1. orthorhombic Lu3Si4 (space group Cmcm, No. 63), (0 2 1) surface: ML-r2SCAN specific surface energy 1.24 J m-2
2. monoclinic SnRbClF2 (space group Cm, No. 8): ML-r2SCAN+rVV10 electron effective mass m* 0.90 m₀
3. RhCuSn2 (space group P4/nmm), Cu and Sn on each other's sites, charge: 0: ML-r2SCAN formation energy of a close antisite pair 1.37 eV
4. amorphous As39V29Al26Y6 oxide: ML-HSE06 (remark: a learned potential made the glass) predicted band gap (tail states included) 4.24 eV